Surrogate-model predictions for possibly hypothetical materials (not first-principles results)

We ran ML-r2SCAN on rhombohedral AuIr3 [#166] and found that its electronic density of states N(E_F) with SO coupling is 0.88 per eV per atom.

When orthorhombic Hf6Fe5Pd [#71] is calculated with ML-r2SCAN, the electronic density of states N(E_F) with SO coupling is 0.477 per eV per atom.

When orthorhombic La2Rh3Au4 [#69] is calculated with ML-r2SCAN, the electronic density of states N(E_F) with SO coupling is 0.558 per eV per atom.

When orthorhombic Th3Hf [#25] is calculated with ML-r2SCAN, the electronic density of states N(E_F) with SO coupling is 1.20 per eV per atom.